Predictions of a model fitted to DFT for known or invented materials (not calculations).

When CuAu(101) in contact with TiO2-terminated SrTiO<sub>3</sub>(001) (cubic perovskite type) is calculated with ML-r2SCAN+rVV10 with HSE06 band edges, the Schottky barrier height for electrons is 0.42 eV.